Rough figures, taken from calculations and perturbed at random

Within approximate HSE06 hybrid DFT, Zr on La's site next to interstitial O in hexagonal La2O3 (space group P-3m1) is found to have a (1+/2+) double donor level above the valence band of 0.77 eV.
The vacancy-O pair (VF–OF) in CaF₂ (calcium fluoride) (space group #225) was studied in approximate HSE06 hybrid DFT (remark: the host may rearrange around O_F–v_F(+2)), where its (1+/2+) double donor level above the valence band equals 1.24 eV.
The H-Ti pair (Hᵢ–Ti_Hf) in monoclinic hafnium oxide was studied in approximate HSE06 hybrid DFT, where its (2-/0) transition level above the valence band equals 4.42 eV.
The Ta-Mg pair (TaHf–MgHf) in HfZrO₄ (HZO) (space group #7) (chemically ordered alloy) was studied in approximate HSE06 hybrid DFT, where its acceptor ionization energy (1-/0) equals 0.95 eV.
Within approximate HSE06 hybrid DFT, the Cl-Al pair (ClC–AlSi) in 4H-silicon carbide is found to have a (2-/1-) double acceptor level above the valence band of 2.76 eV.
Within approximate HSE06 hybrid DFT, B on Si's site next to Mg on Si's site in α-quartz SiO2 (space group P3221) (remark: B_Si–Mg_Si(-3) may not be converged) is found to have a (3-/2-) triple acceptor level above the valence band of 5.07 eV.
Within approximate HSE06 hybrid DFT, the N-Bi pair (Nᵢ–Bi_Si) in diamond cubic silicon (space group #227) is found to have a (0/1+) donor level above the valence band of 0.28 eV.
The Ca-Be pair (CaAl–BeAl) in wurtzite aluminum nitride was studied in approximate HSE06 hybrid DFT, where its (2-/1-) double acceptor level above the valence band equals 1.93 eV.
The Cu-C pair (Cuᵢ–C_O) in alpha-alumina (space group #167) was studied in approximate HSE06 hybrid DFT (remark: C_O–Cu_i(+5) can rearrange into a lower defect; C_O–Cu_i(+5) may not be converged; C_O–Cu_i(+4) may not be converged; the host may rearrange around C_O–Cu_i(+5); a level of C_O–Cu_i may be missing), where its (4+/5+) transition level above the valence band equals 1.11 eV.
Within approximate HSE06 hybrid DFT, the C-Al pair (CO–AlZr) in baddeleyite (zirconia) (remark: the host may rearrange around Al_Zr–C_O(+5); Al_Zr–C_O(+5) may not be converged) is found to have a (3+/5+) transition level above the valence band of 2.51 eV.
The vacancy-Be pair (VC–BeC) in C (carbon) (space group #227) was studied in approximate HSE06 hybrid DFT (remark: Be_C–v_C(-3) may not be converged), where its (3-/2-) triple acceptor level above the valence band equals 5.33 eV.
La on Hf's site next to a vacancy of O in HfSiO4 (space group I41/amd) was studied in approximate HSE06 hybrid DFT, where its (1-/1+) transition level above the valence band equals 3.42 eV.